Estimated by a model fitted to DFT

Task: estimate the ML-predicted HSE06 result for interstitial vanadium adjacent to Nb at the Hf position in monoclinic HfO2.
Answer: binding energy (positive if they attract) (between neutral defects) 0.64 eV